Estimates from a network trained on simulations for materials that may not exist (not first-principles results).

When a-Te0.51Se0.26As0.23 is calculated with an ML model of a learned potential, the density is 5.15 g/cm³.
When amorphous B66Cr19Ti15 oxide is calculated with ML-r2SCAN+rVV10 (remark: a learned potential made the glass), the Young's modulus is 45.8 GPa.
We ran ML-r2SCAN+rVV10 with HSE06 band edges on O on Br's site in RhPBr2 [P3m1] (remark: further charges may be stable) and found that its transition level above valence band (0/-1) is 0.96 eV.
We ran ML-r2SCAN on Y2In4GaSi2Tc10 [P21/m] and found that its estimated band gap is 0.00 eV.
When ScPt3(100) (Pm-3m) with a HoAs(100) (Fm-3m) overlayer is calculated with ML-r2SCAN+rVV10 (remark: this method failed a lab check), the work of separation is 2.79 J/m².
When F-43m ZnTe(110) on P2/c ScNbO4(110) is calculated with ML-r2SCAN+rVV10 with HSE06 band edges, the valence offset (film less substrate) is 3.31 eV.
When K2RbHf3Cu3Se9 [P21/m] is calculated with ML-r2SCAN+rVV10 (remark: without LO-TO splitting), the highest zone-center phonon is 239 cm⁻¹.
We ran ML-r2SCAN on Sb in dilute solid solution in fcc aluminium and found that its heat of solution from its element is 1.37 eV.
When Na3Al2CuBr12 [C2/m] (at 300 K) is calculated with ML-r2SCAN+U+rVV10, the isotopically pure lattice thermal conductivity is 0.47 W/(m K).
When the (100) surface of La2CdO4 [Fd-3m] is calculated with ML-r2SCAN, the ionization energy is 4.56 eV.
We ran ML-r2SCAN on the Sr4PtO6 (11-20) surface [R-3c] (from the bulk band edges) and found that its ionization energy is 3.35 eV.
We ran ML-r2SCAN on V2CuSn [Pbcm] and found that its formation energy is -0.06 eV per atom.
We ran ML-GW (G0W0 from r2SCAN) on sodium orthophosphate (Na3PO4) [P2_13] and found that its estimated band gap is 7.79 eV.
When NaCdGeAs2 [C2/c] is calculated with ML-HSE06 with spin-orbit coupling, the estimated band gap is 0.99 eV.
We ran ML-HSE06 on ordered Mg0.8Cd0.2Te [I-4] and found that its estimated band gap is 3.00 eV.
We ran ML-r2SCAN with HSE06 band edges on a LaZn5/6H-SiC(000-1) stack (remark: this method failed a lab check) and found that its electron barrier is 2.10 eV.